{"compound": "PuAgGeRuF13", "space_group": "C2/c, no. 15", "method": "ML-HSE06", "estimated band gap [eV]": 2.2}
{"compound": "W2(SO3)2(SO4)", "space_group": "C2/c", "method": "ML-HSE06", "estimated band gap [eV]": 2.3}
{"compound": "TaBi6O12", "space_group": "R-3, no. 148", "method": "ML-HSE06", "estimated band gap [eV]": 0.0}
{"compound": "AlSAt", "space_group": "P4/mbm", "method": "ML-G0W0 with spin-orbit coupling", "estimated band gap [eV]": 3.3}
{"compound": "AgSbO2", "space_group": "C2/c, no. 15", "method": "ML-HSE06", "estimated band gap [eV]": 2.5}
{"compound": "Be4ZnSe4S", "space_group": "P2_1, no. 4", "method": "ML-HSE06", "estimated band gap [eV]": 4.1}
{"compound": "Pt3Ti4SiO16", "space_group": "P-42m, no. 111", "method": "ML-HSE06", "estimated band gap [eV]": 2.3}
{"compound": "Zn2Ge2AsP3", "space_group": "C2, no. 5", "method": "ML-DD-RSH-CAM with spin-orbit coupling", "estimated band gap [eV]": 1.8}
{"compound": "RhGdTe", "space_group": "F-43m, no. 216", "method": "ML-evGW0", "estimated band gap [eV]": 0.8}
{"compound": "Ni7H6N4O4", "space_group": "P-1", "method": "ML-HSE06", "estimated band gap [eV]": 2.3}
{"compound": "Tl2TeCl4", "space_group": "I4/mmm, no. 139", "method": "ML-HSEsol", "estimated band gap [eV]": 2.3}
{"compound": "BaMoO2F4", "space_group": "P1", "method": "ML-HSE06", "estimated band gap [eV]": 5.1}
{"compound": "BiGdTe3", "space_group": "P2_1/m, no. 11", "method": "ML-HSE06", "estimated band gap [eV]": 1.4}
{"compound": "C14H12O2", "space_group": "P-1, no. 2", "method": "ML-HSE06", "estimated band gap [eV]": 3.6}
{"compound": "CdCs2F4", "space_group": "I4/mmm, no. 139", "method": "ML-HSE06", "estimated band gap [eV]": 6.2}
{"compound": "LuH2Br", "space_group": "R-3m", "method": "ML-GW (G0W0@r²SCAN)", "estimated band gap [eV]": 3.1}